ML-r²SCAN gives Ca12Mn3Nb2Zn6C9 (Pmmn) a ΔHf of -0.2 eV/atom.
ML-r²SCAN predicts that the (310) surface of La4Fe (I4/m) has an electron work function of 2.8 eV.
ML-BEEF-vdW, on RPBE's structures predicts that the (1 0 0) surface plane of Zr5Ge2Te2 (Cmce, no. 64) has an E_ads(H) from BEEF-vdW of -0.6 eV.
ML-r²SCAN predicts that Pd3Te2 (P4/mmm, no. 123) has a ΔHf of -0.3 eV/atom.
ML-r2SCAN, quasi-harmonic to first order gives Pb2ScYS3 (P-1, no. 2) an average linear CTE at 300 K (r2SCAN) of 13 ppm/K.
ML-GW (G0W0@HSE06) gives VBTeIBr3 (P21/m, no. 11) an estimated band-gap energy of 2.2 eV.
ML-r²SCAN gives the interface between PtV and a-Al2O3 (remark: a learned potential made the glass) a rigid work of separation of 2.1 J m⁻².
ML-r²SCAN gives WB on top of AlGaN2(000-1) an areal energy density of the interface of 2.1 J m⁻².
an ML model of a dielectric-dependent hybrid with spin–orbit coupling gives the KTaO3/BiGaO3 interface on SrSnO3(001) (remark: this method failed a lab check) a valence band discontinuity ΔEv (positive if higher in KTaO3) of -0.8 eV.
ML-r²SCAN gives HfSiCu2Th4 (P4mm, no. 99) an elastic shear modulus of 37 GPa.
ML-r2SCAN with HSE06's shift gives amorphous Si96Ni4 oxynitride with 87% N (remark: a learned potential made the glass; this method failed a lab check) an estimated E_Tauc of 4.1 eV.
ML-r²SCAN gives Fe2Ti3Ba2 (C2/m, no. 12) a plasma frequency of 2.1 eV.